Machine-learning estimates for real and hypothetical materials (not calculations)

Formula & Theory & Remark & Work of separation [J/m²] \\
\hline
Au(110) on MgTe$_2$O$_5$(001) & ML-r2SCAN+rVV10 & this method failed a lab check & 0.58 \\
Ibam SiSe2(110) on P63mc AlN(10-10) & ML-r2SCAN+rVV10 & this method failed a lab check & 0.39 \\
Ti$_5$Se$_4$(110) on Si$_3$Ge(210) [diamond structure (310)] & ML-r2SCAN+rVV10 & this method failed a lab check & 1.18 \\
SrF$_2$(110) on cubic SrZrO$_3$(100) & ML-r2SCAN+rVV10 & this method failed a lab check & 1.30 \\
Al(100) on Ir(111) & ML-r2SCAN+rVV10 & this method failed a lab check & 5.15 \\
R-3m MgAl2Se4(0001) on Ia-3d Y3Al5O12(110) & ML-r2SCAN+rVV10 & this method failed a lab check & 0.44 \\
R-3m Bi2Te3(0001) on Cmc21 Bi2SiO5(110) & ML-r2SCAN+rVV10 & this method failed a lab check & 0.27 \\
PbClF(001) on FePt(100) & ML-r2SCAN+rVV10 & this method failed a lab check & 1.02 \\
Nb(100) on BaMgF$_4$(010) & ML-r2SCAN+rVV10 & this method failed a lab check & 0.68 \\
Cr$_2$AlC(0001) on SrTe(100) & ML-r2SCAN+rVV10 & this method failed a lab check & 1.45 \\
PdAs$_2$(110) on Tb(10-10) & ML-r2SCAN+rVV10 & this method failed a lab check & 3.45 \\
Pm-3m ScF3(110) on P21/c LaTaO4(100) & ML-r2SCAN+rVV10 & this method failed a lab check & 1.40 \\
AcH$_2$(110) on AlInN$_2$(100) [wurtzite (11-20)] & ML-r2SCAN+rVV10 & this method failed a lab check & 1.90 \\
Th(110) on Rb$_2$S$_3$(110) & ML-r2SCAN+rVV10 & this method failed a lab check & 2.24 \\
Sb$_2$S$_3$(100) on CrO$_2$(110) & ML-r2SCAN+rVV10 & this method failed a lab check & 0.68 \\
Fm-3m AgBr(111) on P63/mmc InSe(0001) & ML-r2SCAN+rVV10 & this method failed a lab check & 0.41 \\
CaTa$_4$O$_{11}$(10-12) on La$_2$Pd$_2$O$_5$(110) & ML-r2SCAN+rVV10 & this method failed a lab check & 1.83 \\
cubic ZnS(110) on TiC(100) & ML-r2SCAN+rVV10 & this method failed a lab check & 0.73 \\
ZnTe(110) on Nb$_3$P$_5$(001) [Cmcm] & ML-r2SCAN+rVV10 & this method failed a lab check & 0.97 \\
P4/mmm NbRu(111) on 4H SiC(11-20) & ML-r2SCAN+rVV10 & this method failed a lab check & 3.95 \\
NbBO$_4$(110) on BaBiO$_3$(10-1) & ML-r2SCAN+rVV10 & this method failed a lab check & 1.65 \\
Ti(10-10) on triclinic HfZrO$_4$(001) [baddeleyite (001)] & ML-r2SCAN+rVV10 & this method failed a lab check & 3.14 \\
Ca$_4$As$_2$O(101) on Bi$_2$Te$_3$(0001) & ML-r2SCAN+rVV10 & this method failed a lab check & 0.61 \\
MoO$_3$(100) on V$_5$Si$_3$(101) & ML-r2SCAN+rVV10 & this method failed a lab check & 2.97 \\
TlErS$_2$(0001) on Ba$_2$Nb$_5$O$_9$(001) & ML-r2SCAN+rVV10 & this method failed a lab check & 0.53 \\
Pd$_3$Te$_2$(110) on Ba$_2$SnO$_4$(001), fit 2 & ML-r2SCAN+rVV10 & this method failed a lab check & 0.74 \\
Sr$_2$ZnN$_2$(001) on K$_2$MgH$_4$(001) & ML-r2SCAN+rVV10 & this method failed a lab check & 0.48 \\
TaP(001) on Ba$_3$In$_2$O$_6$(001) & ML-r2SCAN+rVV10 & this method failed a lab check & 2.27 \\
Ir(100) on TiNiSn(100) & ML-r2SCAN+rVV10 & this method failed a lab check & 4.71 \\
LuMg(100) on Ta$_3$N$_5$(110) & ML-r2SCAN+rVV10 & this method failed a lab check & 3.24 \\
Mo$_5$Si$_3$(110) on Cu(100), fit 3 & ML-r2SCAN+rVV10 & this method failed a lab check & 3.71 \\
P63/mmc Co(0001) on R-3m Sb2Te2Se(0001) & ML-r2SCAN+rVV10 & this method failed a lab check & 1.20 \\